Estimated by a model fitted to DFT

Q: What does estimated r²SCAN+rVV10 give for TiSi(001) deposited on Zr(0001)?
A: The W<sub>sep</sub> is 3.4 J/m^2.

Task: estimate the estimated r²SCAN+rVV10 result for Na(110) on a NaTaO<sub>3</sub>(120) substrate (remark: this method failed a lab check: a work of adhesion's change between two substrates).
Answer: W<sub>sep</sub> 0.7 J/m^2

Q: What does estimated r²SCAN+rVV10 give for LaPd<sub>3</sub>(111) deposited on PtGe(011)?
A: The W<sub>sep</sub> is 2.4 J/m^2.

Task: estimate the estimated r²SCAN+rVV10 result for Immm RbO(013) on Fm-3m RbF(100).
Answer: W<sub>sep</sub> 0.2 J/m^2

Q: What does estimated r²SCAN+rVV10 give for Ir(110) deposited on Ta(100)?
A: The W<sub>sep</sub> is 6.5 J/m^2.

Q: What does estimated r²SCAN+rVV10 give for Al(110) deposited on Nb<sub>3</sub>Au(110)?
A: The W<sub>sep</sub> is 3.7 J/m^2.

Q: What does estimated r²SCAN+rVV10 give for Cu<sub>2</sub>SnTe<sub>3</sub>(101) deposited on ScAs(100)?
A: The W<sub>sep</sub> is 0.8 J/m^2.

Task: estimate the estimated r²SCAN+rVV10 result for P42/mnm IrO2(101) on P6/mmm NbB2(11-20).
Answer: W<sub>sep</sub> 3.6 J/m^2

Task: estimate the estimated r²SCAN+rVV10 result for Cmcm InI(111) on I4/mmm La2O2Te(102).
Answer: W<sub>sep</sub> 0.6 J/m^2

Task: estimate the estimated r²SCAN+rVV10 result for monoclinic MoO<sub>2</sub>(10-1) deposited on Na<sub>3</sub>As(0001) (remark: this method failed a lab check: work of separation).
Answer: W<sub>sep</sub> 0.8 J/m^2

Task: estimate the estimated r²SCAN+rVV10 result for Au(001) on a HfC(001) substrate (remark: this method has passed no lab check, and failed one on pairs that react).
Answer: W<sub>sep</sub> 2 J/m^2

Task: estimate the estimated r²SCAN+rVV10 result for TiAl(101) deposited on Sb<sub>2</sub>Te(0001).
Answer: W<sub>sep</sub> 1.3 J/m^2

Q: What does estimated r²SCAN+rVV10 give for RuB<sub>2</sub>(100) deposited on YB<sub>4</sub>(100)?
A: The W<sub>sep</sub> is 2.7 J/m^2.

Q: What does estimated r²SCAN+rVV10 give for AgGaTe<sub>2</sub>(101) deposited on CdTe(100)?
A: The W<sub>sep</sub> is 0.4 J/m^2.

Q: What does estimated r²SCAN+rVV10 give for BaMg<sub>2</sub>Sb<sub>2</sub>(0001) deposited on trigonal GeO<sub>2</sub>(10-11)?
A: The W<sub>sep</sub> is 1.9 J/m^2.

Q: What does estimated r²SCAN+rVV10 give for Lu(0001) deposited on Mg(0001)?
A: The W<sub>sep</sub> is 2 J/m^2.